| Formula | Functional | Remark | Predicted Tauc gap [eV] |
|---|---|---|---|
| amorphous Ge18Sn3La79 | ML-r²SCAN with HSE06's shift | a learned potential made the glass; this method failed a lab check | 2.12 |
| melt-quenched amorphous Nb₃₈Ge₃Sb₄₇S₁₂ (at.%) | ML-r²SCAN with HSE06's shift | a learned potential made the glass; this method failed a lab check | 1.62 |
| melt-quenched amorphous Si₀.₄₈Sn₀.₂₄Sr₀.₁₅Zr₀.₁₃O₁.₀₂N₀.₅₅ | ML-r²SCAN with HSE06's shift | a learned potential made the glass; this method failed a lab check | 3.57 |
| melt-quenched amorphous HfO₂–ZrO₂–Al₂O₃ (60.2 mol% HfO₂, 37.8 mol% ZrO₂, 2 mol% Al₂O₃) | ML-r²SCAN with HSE06's shift | a learned potential made the glass; this method failed a lab check | 5.25 |
| melt-quenched amorphous As₃₁Sb₄₀Se₂₉ (at.%) | ML-r²SCAN with HSE06's shift | a learned potential made the glass; this method failed a lab check | 0.59 |
| melt-quenched amorphous GeO₂–Al₂O₃ (77.3 mol% GeO₂, 22.7 mol% Al₂O₃) | ML-r²SCAN with HSE06's shift | a learned potential made the glass; this method failed a lab check | 4.50 |
| a-Bi₆₉Ge₅Sb₂₆ (at.%) | ML-r²SCAN with HSE06's shift | a learned potential made the glass; this method failed a lab check | 0.62 |
| amorphous Sb8Se45La47 | ML-r²SCAN with HSE06's shift | a learned potential made the glass; this method failed a lab check | 2.15 |
| amorphous Ge17Se65S18 | ML-r²SCAN with HSE06's shift | a learned potential made the glass; this method failed a lab check | 1.81 |
| amorphous Hf68Ba17Ta9Sc6 oxide | ML-r²SCAN with HSE06's shift | a learned potential made the glass; this method failed a lab check | 5.31 |
| melt-quenched amorphous Y₂O₃–TiO₂–ZrO₂–Al₂O₃ (48.9 mol% Y₂O₃, 35.1 mol% TiO₂, 12.2 mol% ZrO₂, 3.8 mol% Al₂O₃) | ML-r²SCAN with HSE06's shift | a learned potential made the glass; this method failed a lab check | 4.59 |
| melt-quenched amorphous HfO₂–Ta₂O₅–Nb₂O₅ (61.1 mol% HfO₂, 23.6 mol% Ta₂O₅, 15.3 mol% Nb₂O₅) | ML-r²SCAN with HSE06's shift | a learned potential made the glass; this method failed a lab check | 4.46 |
| melt-quenched amorphous Ta₂O₅–GeO₂–Nb₂O₅–TiO₂ (47.2 mol% Ta₂O₅, 25.2 mol% GeO₂, 10.2 mol% Nb₂O₅, 17.3 mol% TiO₂) | ML-r²SCAN with HSE06's shift | a learned potential made the glass; this method failed a lab check | 4.47 |
| melt-quenched amorphous Si₀.₇₃Y₀.₂₇O₀.₂₂N₁.₀₉ | ML-r²SCAN with HSE06's shift | a learned potential made the glass; this method failed a lab check | 4.14 |
| melt-quenched amorphous ZrO₂–SiO₂–Al₂O₃ (46.1 mol% ZrO₂, 41.6 mol% SiO₂, 12.4 mol% Al₂O₃) | ML-r²SCAN with HSE06's shift | a learned potential made the glass; this method failed a lab check | 5.54 |
| amorphous Si47Dy33B20 oxide | ML-r²SCAN with HSE06's shift | a learned potential made the glass; this method failed a lab check | 6.50 |